AuBaSbSe3 [P21/m, no. 11] / ML-r2SCAN+rVV10 and r2SCAN / hole polaron binding: 47 meV
MgAl4CuSb2O11 [P-4] / ML-r²SCAN / hole polaron binding: 338 meV
YSr3Sb3 [Cmce, no. 64] / ML-r2SCAN+rVV10 and r2SCAN / hole polaron binding: 18.5 meV
Hf2ZnCaN4 [Cmcm, no. 63] / ML-r²SCAN / hole polaron binding: 90 meV
Ca5GeSb2 [Pnma, no. 62] / ML-r2SCAN+rVV10 and r2SCAN / hole polaron binding: 17.7 meV
BaSr26O27 [Fm-3m] / ML-r²SCAN / hole polaron binding: 300 meV
AgYOTe [P4/nmm, no. 129] / ML-r²SCAN / hole polaron binding: 47 meV
BiCd3Mn2Ba2P3O9 [C2/c, no. 15] / ML-r2SCAN+rVV10 and r2SCAN / hole polaron binding: 185 meV
Pt2Tb2O7 [Fd-3m, no. 227] / ML-r²SCAN / hole polaron binding: 96 meV
Bi2ScYS6 [Cc, no. 9] / ML-r2SCAN+rVV10 and r2SCAN / hole polaron binding: 54 meV
Ba3ZrTi2O9 [Cm] / ML-r²SCAN / hole polaron binding: 277 meV
Sr3BaN2H2 [Cm, no. 8] / ML-r²SCAN / hole polaron binding: 299 meV
Ca3Hf2SiN6 [C2/m] / ML-r²SCAN / hole polaron binding: 97 meV
HfAg2BaSe4 [I222, no. 23] / ML-r2SCAN+rVV10 and r2SCAN / hole polaron binding: 20.5 meV
Au3O11 [Pbca, no. 61] / ML-r²SCAN / hole polaron binding: 98 meV
Li2ZnSiTeSe3 [Cm] / ML-r2SCAN+rVV10 and r2SCAN / hole polaron binding: 37 meV
Sr4Ba4SbAsP2O2 [I-4m2, no. 119] / ML-r2SCAN+rVV10 and r2SCAN / hole polaron binding: 41 meV
Al4ZnAs4S [R3m, no. 160] / ML-r²SCAN / hole polaron binding: 22.2 meV
BiAs3S6 [P21/m, no. 11] / ML-r2SCAN+rVV10 and r2SCAN / hole polaron binding: 45 meV
Pu2ZnBa3O9 [I-42m, no. 121] / ML-r²SCAN / hole polaron binding: 235 meV
SnTeON2 [P21, no. 4] / ML-r²SCAN / hole polaron binding: 108 meV
MoInAuS4 [P65, no. 170] / ML-r2SCAN+rVV10 and r2SCAN / hole polaron binding: 10.6 meV
CoTeO3 [I-4m2] / ML-r²SCAN / hole polaron binding: 174 meV
AgGaTe2 [Cm] / ML-r2SCAN+rVV10 and r2SCAN / hole polaron binding: 5.7 meV
ZnCu2SiSeS3 [Pc, no. 7] / ML-r2SCAN+rVV10 and r2SCAN / hole polaron binding: 25.1 meV
Sn2MgO3 [Pnma, no. 62] / ML-r2SCAN+rVV10 and r2SCAN / hole polaron binding: 73 meV
VSr2N3 [Cmce, no. 64] / ML-r²SCAN / hole polaron binding: 126 meV
TiLuGd2O5N [Cmc21, no. 36] / ML-r²SCAN / hole polaron binding: 273 meV
Dy3SbTe3 [C2/m, no. 12] / ML-r²SCAN / hole polaron binding: 14.1 meV
ReSr2NaN4 [P21/m, no. 11] / ML-r²SCAN / hole polaron binding: 186 meV
K2MgSc2Te9 [P3m1] / ML-r2SCAN+rVV10 and r2SCAN / hole polaron binding: 19.4 meV
MnKO2 [Cmcm, no. 63] / ML-r²SCAN / hole polaron binding: 325 meV